# Machine-learning estimates

Calculations on Li₁₀CaZnSi₅ in P4/nmm, No. 129 with ML-r2SCAN+rVV10 yield a maximum ρλ over the transport axes of 100 ×10⁻¹⁶ Ω m².

With ML-r²SCAN, we obtain for the (112̄0) surface plane of ZnInScO₄ in R3m, No. 160 (from the bulk band edges) an EA of 3.4 eV.